Estimates from a network trained on simulations for known or invented materials (not first-principles results):

Formula; Space group; Method; Result
KVO2(SeO4)·H2O; P21/c; ML-r²SCAN; mean linear thermal expansion at 300 K 22.6 ppm/K
Sb2SeS2; P21/m; ML-r²SCAN; mean linear thermal expansion at 300 K 20.0 ppm/K
Ag4Zn; I4/m; ML-r2SCAN, quasi-harmonic to first order; mean linear thermal expansion at 300 K by r2SCAN 21.5 10⁻⁶/K
SrYScS4; Pnma; ML-r2SCAN, quasi-harmonic to first order; mean linear thermal expansion at 300 K by r2SCAN 11.7 10⁻⁶/K
MgBi2Se4; Fd-3m; ML-r²SCAN; mean linear thermal expansion at 300 K 10.2 ppm/K
FeAlSi; Cmce; ML-r2SCAN, quasi-harmonic to first order; mean linear thermal expansion at 300 K by r2SCAN 10.0 10⁻⁶/K
YGe2; P6222; ML-r2SCAN, quasi-harmonic to first order; mean linear thermal expansion at 300 K by r2SCAN 15.7 10⁻⁶/K
yttrium oxyfluoride; R-3m; ML-r2SCAN, quasi-harmonic to first order; mean linear thermal expansion at 300 K by r2SCAN 11.4 10⁻⁶/K
lithium tungstate; P-1; ML-r²SCAN; mean linear thermal expansion at 300 K 19.4 ppm/K
LiYbCu2P2; P-3m1; ML-r2SCAN, quasi-harmonic to first order; mean linear thermal expansion at 300 K by r2SCAN 16.6 10⁻⁶/K
Mg2GeO4; P21; ML-r²SCAN; mean linear thermal expansion at 300 K 6.2 ppm/K
TiReC2; P6/mmm; ML-r2SCAN, quasi-harmonic to first order; mean linear thermal expansion at 300 K by r2SCAN 5.4 10⁻⁶/K
LaTi4Sb8; P-3; ML-r2SCAN, quasi-harmonic to first order; mean linear thermal expansion at 300 K by r2SCAN 12.3 10⁻⁶/K
Ti2Nb19Rh12C2; Pmm2; ML-r2SCAN, quasi-harmonic to first order; mean linear thermal expansion at 300 K by r2SCAN 6.9 10⁻⁶/K
Fe2VZn; Fm-3m; ML-r2SCAN, quasi-harmonic to first order; mean linear thermal expansion at 300 K by r2SCAN 12.8 10⁻⁶/K
Ti2AlCrFeSnC2; P-1; ML-r2SCAN, quasi-harmonic to first order; mean linear thermal expansion at 300 K by r2SCAN 8.3 10⁻⁶/K
SrLa2O4; Fd-3m; ML-r2SCAN+rVV10, quasi-harmonic to first order; mean linear thermal expansion at 300 K by r2SCAN 6.5 10⁻⁶/K
SiGeTe6; P43212; ML-r2SCAN+rVV10; mean linear thermal expansion at 300 K 15.4 ppm/K
Tb2O3; Ia-3; ML-r²SCAN; mean linear thermal expansion at 300 K 6.4 ppm/K
MnZn3; P63/mmc; ML-r2SCAN, quasi-harmonic to first order; mean linear thermal expansion at 300 K by r2SCAN 20.3 10⁻⁶/K
Zr3Ge; Pm-3n; ML-r²SCAN; mean linear thermal expansion at 300 K 9.5 ppm/K
Tm2ReB6; Pbam; ML-r²SCAN; mean linear thermal expansion at 300 K 5.7 ppm/K
TbYO3; R-3c; ML-r2SCAN, quasi-harmonic to first order; mean linear thermal expansion at 300 K by r2SCAN 4.6 10⁻⁶/K
Mg3BeS4; R3m; ML-r²SCAN; mean linear thermal expansion at 300 K 6.3 ppm/K
Cs5SnBi2P; P3m1; ML-r²SCAN; mean linear thermal expansion at 300 K 27.4 ppm/K
ScSi2; C2/m; ML-r2SCAN, quasi-harmonic to first order; mean linear thermal expansion at 300 K by r2SCAN 9.8 10⁻⁶/K
LaHo6IrS12; P-1; ML-r2SCAN+rVV10, quasi-harmonic to first order; mean linear thermal expansion at 300 K by r2SCAN 8.8 10⁻⁶/K
Hf6Sc9Ta4Ru5N15; P-3; ML-r²SCAN; mean linear thermal expansion at 300 K 6.7 ppm/K
defect chalcopyrite zinc aluminum selenide; -; ML-r2SCAN, quasi-harmonic to first order; mean linear thermal expansion at 300 K by r2SCAN 8.1 10⁻⁶/K
MnCo3B4; P21/m; ML-r2SCAN, quasi-harmonic to first order; mean linear thermal expansion at 300 K by r2SCAN 8.9 10⁻⁶/K
Sc4Ir7Sn6; Im-3m; ML-r²SCAN; mean linear thermal expansion at 300 K 9.4 ppm/K
La3Mg3CdIr9; I4mm; ML-r²SCAN; mean linear thermal expansion at 300 K 8.7 ppm/K